58SnO2·27ZrO2·15GeO2 glass / ML-r2SCAN+rVV10 (remark: a learned potential made the glass) / energy of formation ΔEf: -2.23 eV/atom
37Y2O3·63SiO2 glass / ML-r2SCAN+rVV10 (remark: a learned potential made the glass) / energy of formation ΔEf: -3.48 eV/atom
70.1BaO·29.9Ta2O5 glass / ML-r2SCAN+rVV10 (remark: a learned potential made the glass) / energy of formation ΔEf: -3.22 eV/atom
Si64H36 glass (2.102 g/cm3) / ML-r2SCAN+rVV10 (remark: a learned potential made the glass) / energy of formation ΔEf: 0.22 eV/atom